# Output of a DFT surrogate for real and hypothetical materials

Task: estimate the ML-r²SCAN+rVV10 result for a neutral Pt vacancy in BaPtH6 in R-3m (Pt-rich).
Answer: formation enthalpy 3.12 eV

Q: What does ML-r²SCAN give for the (001) surface plane of Y₄AsCS in Cmcm, no. 63?
A: The surface energy σ is 0.89 J/m^2.

Q: What does ML-r²SCAN+rVV10 give for amorphous Zr92B8 oxynitride with 54% N (remark: a learned potential made the glass)?
A: The mass density ρ_m is 5.44 g/cm^3.

Task: estimate the ML-HSE result for PuGd₆S₆O₆ in I4mm, no. 107.
Answer: optical permittivity ε_opt 6.32

Task: estimate the ML-r²SCAN+rVV10 result for C₇H₅BrFNO₂ in P1, no. 1.
Answer: effective mass of a hole (m*_h) 7.0 m_0

Task: estimate the ML-r²SCAN result for Co₅Ge₂ in C2/c, no. 15.
Answer: resistivity ρ at 300 K 47 μΩ cm

Q: What does ML-r²SCAN give for PuMn₂S₃ in Pm, no. 6?
A: The plasma frequency ω_p is 0.37 eV.

Q: What does ML-r²SCAN give for molybdenum containing dissolved fluorine at 750 kelvin?
A: The free energy of solute segregation to grain boundaries is -2.66 eV.

Q: What does ML-r²SCAN give for ZrGa₂O₅ in C2/m, no. 12 (remark: without LO-TO splitting)?
A: The highest Γ-point phonon frequency is 820 cm^-1.

Task: estimate the ML-r²SCAN result for Be4Zn2Po3Se3 in Fdd2.
Answer: Tr(κ_L)/3 of the isotopically pure material at 300 K (BTE, r2SCAN functional) 10.9 W/(m K)

Task: estimate the ML-r²SCAN+rVV10 result for Ni(001) on B-ended NbB2(0001) (aluminium diboride structure) (remark: this method failed a lab check).
Answer: work of separation W_sep 4.88 J/m^2

Task: estimate the ML model of the study of a defect (r²SCAN, against HSE06's band edges) result for Mg on the O site (Mg_O) in distrontium silicate in Cmc2₁, no. 36 (remark: further charges may be stable).
Answer: defect formation energy at mid-gap under the most favorable growth conditions 3.31 eV

Q: What does an ML model of a dielectric-dependent hybrid + spin-orbit coupling give for KTaO₃/NaTaO₃, strained to KNbO₃ (001) (remark: this method failed a lab check)?
A: The valence band offset (KTaO₃ relative to NaTaO₃) is -0.02 eV.

Q: What does ML-r²SCAN give for amorphous Cu50Hf38Ca12 oxide (remark: a learned potential made the glass)?
A: The low-frequency dielectric constant is 16.5.

Q: What does ML-RPBE give for the (103) surface plane of Sc₅Cu₂La in Immm, no. 71?
A: The DFT-RPBE adsorption energy E_ads of Cl is -2.87 eV.

Task: estimate the ML-r²SCAN result for the TaZr/Al₂O₃ interface, with 7 O/nm² at the interface (remark: a learned potential made the glass).
Answer: work of separation with slabs frozen at the interface geometry 2.36 J/m^2

Task: estimate the ML-r²SCAN+rVV10 result for amorphous Bi45Ga41Te14 oxide (remark: a learned potential made the glass).
Answer: tensile modulus 55 GPa

Q: What does an ML model of a learned potential give for a-La₀.₆₃Al₀.₃₇O₁.₅?
A: The ρ_mass is 5.17 g/cm^3.

Task: estimate the ML-r²SCAN result for a neutral Ir vacancy in Y3IrGa3Sn2 in P-62m (Ir-rich).
Answer: formation enthalpy 2.67 eV

Q: What does ML-r²SCAN give for Co₆Y₃NaGe₈ in P-31m, no. 162?
A: The modulus of elasticity in shear is 52 GPa.

Task: estimate the ML-r²SCAN+rVV10 result for a neutral Te vacancy (V_Te) in Co₂MnMgTe₄ in P-3m1, no. 164 (Te-rich).
Answer: formation enthalpy 2.66 eV

Task: estimate the ML-r²SCAN result for amorphous Sb26Ge9As6Se59 (remark: a learned potential made the glass).
Answer: low-frequency dielectric constant 17.8

Task: estimate the ML-r²SCAN result for In in contact with 4H-SiC(0001).
Answer: interfacial energy γ 1.59 J/m^2

Task: estimate the ML-r²SCAN+rVV10 with HSE06 band edges result for Pnma SrHfO3(001) on R-3m Sb2Te3(0001).
Answer: valence band offset (SrHfO₃ relative to Sb₂Te₃) -2.40 eV